Pr3V4BiO16 in P21/m by ML-r2SCAN+U -> distance to the next conduction band of its spin 0.04 eV
Li2CuCl4 in C2/m by ML-r2SCAN+U -> distance to the next conduction band of its spin 3.29 eV
Fr2GdAgF6 in Fm-3m by ML-r2SCAN -> distance to the next conduction band of its spin 1.13 eV
Y2NiSiO6 in P21/c by ML-r2SCAN+U -> distance to the next conduction band of its spin 0.00 eV
Cs6La2NiSe2Cl2O4 in P1 by ML-r2SCAN -> distance to the next conduction band of its spin 0.22 eV
La4Gd2Mg4Cd2O21 in I-4 by ML-r2SCAN+U -> distance to the next conduction band of its spin 0.10 eV
C2H8Co3O10S2 in P21/c by ML-r2SCAN+rVV10 -> distance to the next conduction band of its spin 0.01 eV
InCuF5 in P-1 by ML-r2SCAN+U -> distance to the next conduction band of its spin 1.25 eV
Np2Te2O7 in P21/c by ML-r2SCAN+U -> distance to the next conduction band of its spin 0.01 eV
Sr6Ac3Ta2VO18 in P1 by ML-r2SCAN -> distance to the next conduction band of its spin 0.03 eV
K2Sr4Co3F17 in Cm by ML-r2SCAN+U -> distance to the next conduction band of its spin 0.09 eV
Ga4NiCr3O12 in P-1 by ML-r2SCAN+U -> distance to the next conduction band of its spin 1.25 eV